ZrSe$_{2}$(0001) (P-3m1)/Ca$_{3}$SiO(110) (Pnma) junction
functional: ML-r²SCAN+rVV10
remark: this method failed a lab check
W$_{sep}$: 1.13 J m-2

AuSn/In$_{2}$AsP(001) Schottky junction
functional: ML-DFT (r2SCAN)
γ$_{int}$: 0.59 J m-2

amorphous Hf72La28 oxynitride with 13% N
functional: ML-r²SCAN+rVV10
remark: a learned potential made the glass
mass density: 8.54 g/cm³

amorphous Hf56Zr29P15 oxide
functional: ML-DFT (r2SCAN)
remark: a learned potential made the glass
static relative permittivity: 16.9

AgScO$_{2}$(11-20) (R-3m)/CuInSe$_{2}$(103) (I-42d) interface
functional: ML-r²SCAN+rVV10 with HSE06 band edges
valence band offset (AgScO$_{2}$ relative to CuInSe$_{2}$): -1.39 eV

orthorhombic Cs$_{2}$CdPdCl$_{6}$ (cesium cadmium palladium chloride) (Pca2$_{1}$)
functional: ML-r²SCAN+rVV10
m$_{h}$: 2.70 mₑ

Bi3Sr on amorphous Al2O3
functional: ML-DFT (r2SCAN)
remark: a learned potential made the glass
unrelaxed work of separation: 1.12 J m-2

rhombohedral RbNpS$_{2}$ (rubidium neptunium sulfide) (R-3m)
functional: ML-hybrid DFT (HSE06)
estimated band gap: 1.27 eV